| Compound | Space group | System | Functional | Remark | Result |
|---|---|---|---|---|---|
| monoclinic Zn2Ge2As3P | C2 | - | ML-hybrid DFT (HSE06) | - | estimated energy gap 1.38 eV |
| GeSiB5 | C2/m | (101) surface | ML-DFT (r2SCAN) | - | surface energy 2.35 J/m^2 |
| Na2Cu3Mn4O12 | P-1 | - | ML-hybrid DFT (HSE06) | - | estimated energy gap 2.58 eV |
| monoclinic SrHfV2O8 | C2/m | (10-1)-oriented surface | ML-DFT (r2SCAN) | - | E_vac − E_VBM 7.69 eV |
| La2Rh7 | R-3m | - | ML-DFT (r2SCAN) | - | ħω_p 3.37 eV |
| WO3(001) covered by PtSi(101) | - | - | ML-r2SCAN+rVV10 | this method failed a lab check | W_sep 0.92 J/m^2 |
| tetragonal TaGaGe4B4Ir2 | I4mm | - | ML-DFT (r2SCAN) | - | ΔEf -0.13 eV atom⁻¹ |
| AlAsP (P content 56.25%)/ZnSe heterojunction on GaAs(001) | - | - | ML-HSE06 with spin–orbit coupling | this method failed a lab check | ΔEv (first layer relative to the second layer) 0.26 eV |
| glassy Si0.8Ge0.2OxNy (N/(N+O) = 0.13) | - | - | ML-DFT (r2SCAN) | a learned potential made the glass | εs 4.75 |
| tetragonal Sc6PtSn26Au3 | P-4m2 | (116)-oriented surface | ML-DFT (r2SCAN) | - | surface energy 0.63 J/m^2 |
| LaAgSb2 | P4/nmm | (101) surface | ML-DFT (r2SCAN) | - | ΔE_H* (r2SCAN) -0.20 eV |
| monolayer arsenene on NiSi2(110) | - | - | ML-r2SCAN+rVV10 | - | unrelaxed work of adhesion 0.63 J/m^2 |
| glassy S6Si12Te65Zr17 | - | - | ML-r2SCAN with HSE06's shift | a learned potential made the glass; this method failed a lab check | estimated E_Tauc 0.97 eV |
| monolayer α-In2Se3 (octahedral In down) on Os(10-10) | - | - | ML-r2SCAN+rVV10 | - | unrelaxed work of adhesion 3.94 J/m^2 |
| tetragonal VAu6Zn | P4/mmm | - | ML-DFT (r2SCAN) | - | ħω_p 3.66 eV |
| orthorhombic Cd2SBr2 | Cmcm | - | ML-r2SCAN+rVV10 | - | bulk modulus B0 35.1 GPa |
| triclinic C12H16AuNS | P-1 | single C ↔ Au site swap, charge: 0 | ML-DFT (r2SCAN) | - | total energy change on exchanging the positions of two nearby atoms 2.33 eV |
| cubic MgGe3Se4 | P-43m | Na_Mg defect, under the most favorable growth conditions for the defect | ML-r2SCAN+rVV10 with HSE06 band edges | further charges may be stable | formation energy with the Fermi level at midgap -0.15 eV |
| SrGeO3(10-1)/Sr3GeO(010) | - | - | ML-r2SCAN+rVV10 with HSE06 band edges | - | ΔEv (film relative to the substrate) -4.90 eV |
| orthorhombic BaNi2P | Pmmn | (010)-oriented surface | ML-DFT (r2SCAN) | - | surface energy 1.03 J/m^2 |
| tetragonal SnMg8Hg16Cd7S32 | I-42m | (001)-oriented surface | ML-DFT (r2SCAN) | - | surface energy 0.33 J/m^2 |
| tetragonal Ga2SSe2 | I41md | P_S defect | ML-DD-RSH-CAM | further charges may be stable | acceptor ionization energy (0/-1) 1.55 eV |
| CdO(100) covered by SrAg5(10-10) | - | - | ML-r2SCAN+rVV10 | this method failed a lab check | W_sep 1.46 J/m^2 |
| amorphous Al56Y26Se9Mg9 oxide | - | - | ML-hybrid DFT (HSE06) | a learned potential made the glass | estimated bandgap with tail states 5.02 eV |